ML-PBEsol predicts that Ba2 In1 Ni3 in Cm has a B$_{0}$ of 42.5 GPa.

ML-r2SCAN+rVV10 predicts that P63/mmc TiSe(10-10) on Cc Cu2GeSe3(010) (remark: this method failed a lab check) has an interface separation energy of 0.95 J/m².

ML-r2SCAN+rVV10 predicts that the (301) surface of ZnGa2TiN4 in P-1 has a valence band maximum below the vacuum level of 5.22 eV.

ML-r2SCAN+rVV10 with HSE06 band edges predicts that I4/mmm Ca$_{2}$SnO$_{4}$(001) covered by R$\bar{3}$m Ba$_{2}$NF(10$\bar{1}$4) has a valence band step from Ca$_{2}$SnO$_{4}$ to Ba$_{2}$NF of 2.39 eV.

ML-r2SCAN predicts that Co1 O6 Ru1 Sb1 Sc1 in R3 has a B$_{0}$ of 180 GPa.

ML-r2SCAN+rVV10 predicts that V$_{2}$Ga$_{13}$H$_{22}$C$_{13}$N$_{2}$O$_{2}$ in P$\bar{1}$ has a conduction-band effective mass of 2.9 mₑ.

ML-r2SCAN+rVV10 with HSE06 band edges predicts that F-43m BeS(110) on P63/m Si3N4(11-20) has a valence band step from Si$_{3}$N$_{4}$ to BeS of 0.52 eV.

ML-r2SCAN gives the Co–Sb exchange defect in Co2 La1 Sb2 in P4/nmm (charge: 0) a formation energy of a close antisite pair of 2.63 eV.

ML-HSE06 + spin-orbit coupling predicts that InAsP (P content 37.5%)/In$_{0.5}$Al$_{0.0625}$Ga$_{0.4375}$As (substrate: AlSb(001)) (remark: this method failed a lab check) has a valence band step from In$_{0.5}$Al$_{0.0625}$Ga$_{0.4375}$As to InAs$_{0.625}$P$_{0.375}$ of -0.21 eV.

ML-r2SCAN predicts that F7 Rh1 Y1 in P2$_{1}$/c has a predicted bandgap of 0.51 eV.

ML-r2SCAN+rVV10 gives the P6/mmm YB$_{2}$(10$\bar{1}$1)/C2/m Ga$_{4}$GeO$_{8}$(001) interface (remark: this method failed a lab check) an interface separation energy of 2.42 J/m².

ML-r2SCAN+rVV10 predicts that C$_{8}$H$_{2}$Ni$_{2}$O$_{6}$ in P1 has a conduction-band effective mass of 10.3 mₑ.

ML-r2SCAN+rVV10 predicts that the (11$\bar{2}$3) Ag1 Na1 S1 surface in P6$_{3}$/mmc has a surface energy of 0.54 J/m².

ML-r2SCAN+rVV10 gives two-layer MgSr$_{3}$F$_{2}$(OH)$_{6}$ (remark: this method failed a lab check) a separation work of 0.566 J/m².

ML-r2SCAN+rVV10 predicts that C$_{16}$H$_{13}$BF$_{2}$O$_{3}$ in P$\bar{1}$ has a hole effective mass of 7.8 mₑ.

ML-HSE06+D3 gives Al2 As1 Ge1 K1 in P1 a total (electronic + ionic) dielectric constant of 13.8.

ML-r2SCAN predicts that Ba3 P4 Sb2 in C2/m has a ħω_p of 1.91 eV.

ML-r2SCAN gives amorphous AlGeON (21.3 at.% Al, 16.7 at.% Ge, 55.2 at.% O and 6.8 at.% N) (remark: a learned potential made the glass) an energy of formation per atom of -2.45 eV atom⁻¹.

ML-r2SCAN gives amorphous Cu–Y–Fe (76 at.% Cu, 14 at.% Y and 10 at.% Fe) (remark: a learned potential made the glass; the modulus is about 15% above a fully relaxed glass's) an E of 78 GPa.

ML-r2SCAN+rVV10 predicts that ML PdS$_{2}$ contacted by NiAl(110) has an unrelaxed interfacial cleavage energy of 1.73 J/m².

ML-r2SCAN gives Fr1 H4 Li1 N2 in P6$_{2}$22 an enthalpy of formation of -0.45 eV atom⁻¹.

ML-r2SCAN gives barium hexafluorozirconate in R$\bar{3}$ an electronic dielectric permittivity ε$_{el}$ (r2SCAN meta-GGA) of 2.37.

ML-r2SCAN gives Fe6CoTe6Pd20 in Amm2 a ħω_p of 2.70 eV.

ML-r2SCAN with HSE06's shift gives amorphous Hf–Te (22 at.% Hf and 78 at.% Te) (remark: a learned potential made the glass; this method failed a lab check) a predicted Tauc optical gap of 1.00 eV.

ML-r2SCAN+rVV10 gives the P6$_{3}$/mmc AuSn(10$\bar{1}$1)/Pm$\bar{3}$m BaMoO$_{3}$(100) interface (remark: this method failed a lab check) an interface separation energy of 1.33 J/m².

ML-r2SCAN predicts that the (001) Co3 Sc1 Sn9 surface in C2/m has a vacuum work function of 4.30 eV.

ML-HSE06 gives Ta2NbO8 in Cmm2 a predicted bandgap of 1.54 eV.

ML-RPBE gives the (100) Ni2 P1 Pd1 Se8 Y12 surface in P4/mmm a RPBE adsorption energy of N of -1.11 eV.

ML-r2SCAN+rVV10 with HSE06 band edges predicts that monolayer α-In2Se3 (tetrahedral In down) on Ru(10-10) (remark: this method failed a lab check) has an n-type Schottky barrier height of 0.24 eV.

ML-r2SCAN with HSE06 band edges predicts that antisite Zn on the Si sublattice in Rh2 S6 Si1 Zn1 in C2/m (Δμ at the growth limit of lowest defect ΔH$_{f}$) (remark: further charges may be stable) has a formation energy for E$_{F}$ in the middle of the band gap of 1.40 eV.

ML-r2SCAN+rVV10 with HSE06 band edges predicts that Pm$\bar{3}$m NdHg(110)/P4/nmm Bi$_{2}$OS$_{2}$(001) (remark: this method failed a lab check; 4f levels left out) has an n-type Schottky barrier height of -0.46 eV.

ML-HSE06 gives the (031) As2 Cd1 Li4 O8 surface in P$\bar{1}$ (from the bulk band edges) a valence band maximum below the vacuum level of 7.98 eV.